ML-r2SCAN gives amorphous Ge57Si23Se20 (remark: a learned potential made the glass) a dielectric constant κ (static) of 18.
ML-r2SCAN+rVV10 gives BaIn6P2 in P4/mmm a plasma frequency of 4.6 eV.
ML-r2SCAN+rVV10 predicts that Fd-3m C(100) on I4/mmm Ba3In2O6(001) (remark: this method failed a lab check) has an ideal work of separation of 1.3 J/m2.
ML-r2SCAN+rVV10 gives ZrCoBi (100) on top of TaO2 (100) (remark: this method failed a lab check) an ideal work of separation of 1.7 J/m2.
ML-r2SCAN+rVV10 with HSE06 band edges predicts that MoP (10-10) on Ca4Al6O13 (100) (remark: this method failed a lab check) has an n-SBH of 2.9 eV.
ML-r2SCAN with hybrid band edges predicts that a-As0.7Si0.3O2.35 on top of 4H-SiC (remark: a learned potential made the glass; this method failed a lab check) has a conduction band offset (insulator relative to the semiconductor) of 1.4 eV.
ML-r2SCAN+rVV10 with HSE06 band edges predicts that F-43m GaP(110) on P212121 BaGeO3(001) has a valence band offset (film relative to the substrate) of 3.2 eV.
ML-r2SCAN with HSE06 band edges predicts that carbon at the antimony position in Zr2Pt2GaSb in I-42d (in the growth limit that most favours this defect) (remark: further charges may be stable) has a midgap formation energy of 5.2 eV.
ML-r2SCAN gives TaMo7Sn4Si12 in Pm an estimated energy band gap of 0.0 eV.
ML-r2SCAN gives Zr2GeO2 in P-1 a formation energy per atom of -2.5 eV per atom.
ML-HSE06 gives amorphous Sb27As10S6Se57 (remark: a learned potential made the glass) an estimated energy gap excluding band tails of 1.9 eV.
ML-r2SCAN predicts that the (110) surface of Ga9Ag24As27Pt3Au in F-43m has a work function of 4.9 eV.
ML-r2SCAN predicts that Sr4AuN2 in Cmcm has a formation energy per atom of -0.7 eV per atom.
ML-HSE06 gives In2PtSi2 in R3 an estimated energy band gap of 0.0 eV.
ML-r2SCAN predicts that SrAlF5 in C2/c has an estimated energy band gap of 7.7 eV.
ML-r2SCAN and r2SCAN+rVV10 gives KSiSe3 in P-1 a static dielectric constant of 8.
ML-RPBE predicts that a niobium carbide(010) slab in Cmmm has an OH adsorption energy using the revised PBE functional of Hammer, Hansen and Nørskov of -0.3 eV.
ML-r2SCAN+rVV10 gives BaZrO3 (100) on top of SrSiO3 (10-1) (remark: this method failed a lab check) an ideal work of separation of 0.9 J/m2.
ML-r2SCAN+rVV10 with HSE06 band edges gives the CuPd (110)/LaOCl (001) interface an n-SBH of 2.0 eV.
ML-r2SCAN gives the (100) surface of NaCoBeSnS4 in I-4 an IP of 5.3 eV.
ML-r2SCAN predicts that a LiCa4GaAs4(001) slab in Cm has a γ_surf of 0.7 J/m2.
ML-r2SCAN+rVV10 gives Cu3PdSbSe5 in P3m1 an estimated energy band gap of 0.0 eV.
ML-r2SCAN+rVV10 predicts that the Ta2FeTe6 bilayer (remark: this method failed a lab check) has a W_sep of 0.35 J/m2.
ML-r2SCAN predicts that a neutral oxygen vacancy defect in Ba5SrTe2O12 in Pmn2_1 (O-rich growth conditions) has a defect formation energy of 3.0 eV.